Surrogate-model predictions for real and hypothetical materials (not simulated directly):

Ga5RhMn4 (No. 47)
functional: ML-r²SCAN
lowest plasma frequency: 2.62 eV

Rh4Ga6ZnZr11 (No. 65)
functional: ML-r²SCAN
lowest plasma frequency: 1.63 eV

La6NRh2Au (No. 146)
functional: ML-r²SCAN
lowest plasma frequency: 1.34 eV

In2Ni5Zn5 (C2/m)
functional: ML-r²SCAN
lowest plasma frequency: 4.32 eV

Ti4Y3S8 (No. 12)
functional: ML-r²SCAN
lowest plasma frequency: 1.61 eV

Ta2Sb (No. 129)
functional: ML-r²SCAN
lowest plasma frequency: 2.38 eV

MgPb2Bi2 (P-3m1)
functional: ML-r²SCAN
lowest plasma frequency: 2.68 eV

Ga4RhPd (No. 70)
functional: ML-r²SCAN
lowest plasma frequency: 5.51 eV

Pd2V6N (No. 139)
functional: ML-r²SCAN
lowest plasma frequency: 1.91 eV

IrNp4S3 (No. 65)
functional: ML-r2SCAN+rVV10
lowest plasma frequency: 1.54 eV

Ni2Pd2Cu (No. 166)
functional: ML-r²SCAN
lowest plasma frequency: 4.73 eV

Ga2Ca15Si8 (No. 63)
functional: ML-r²SCAN
lowest plasma frequency: 0.75 eV